# Output of a DFT surrogate for known or invented materials

francium barium niobium oxide (FrBa<sub>2</sub>Nb<sub>3</sub>O<sub>10</sub>) in P4/mmm was studied in ML-r²SCAN, where its Fröhlich electron-phonon coupling parameter for holes equals 5.7.